# Estimates from a network trained on simulations for possibly hypothetical materials (not first-principles results)

Task: estimate the ML model of the study of adsorption in HSE06+D4 (starting from r2SCAN's structures) result for a (114)-oriented tetragonal ZnGa2S4 surface (I4/mmm).
Answer: adsorption energy of OH by HSE06+D4 0.8 eV

Task: estimate the ML-RPBE result for a (110)-oriented tetragonal Mn3B surface (I-4).
Answer: adsorption energy of H by RPBE -0.6 eV

Task: estimate the ML-DFT (r2SCAN) result for a (10-10)-oriented hexagonal La2InTe surface (P6_3/mmc).
Answer: adsorption energy of H by r2SCAN -0.6 eV

Task: estimate the ML-RPBE result for the (011) surface of W4N3 (Imm2).
Answer: adsorption energy of O by RPBE -1.8 eV

Task: estimate the ML model of the study of adsorption in HSE06 (starting from r2SCAN's structures) result for the (010) surface of TiGaSi (Cmcm).
Answer: adsorption energy of H by HSE06 0.0 eV

Task: estimate the ML-RPBE result for a (100)-oriented orthorhombic KCoGa4 surface (Pmma).
Answer: adsorption energy of N by RPBE 0.2 eV

Q: What does ML-DFT (r2SCAN) give for a (10-1)-oriented monoclinic C8H5ClN2O2 surface (P2_1/c)?
A: The adsorption energy of F by r2SCAN is 0.5 eV.

Q: What does ML-RPBE give for the (111) surface of TaWPa2 (Pmmn)?
A: The adsorption energy of N by RPBE is -2.4 eV.